{"formula": "CaInHg4", "sg": "P6/mmm", "xc": "ML-r2SCAN", "least unscreened plasma energy over polarisations [eV]": 5.73}
{"formula": "Sc2GeBi", "sg": "#63", "xc": "ML-r²SCAN+rVV10", "reflectance (650 nm) [%]": 47.2}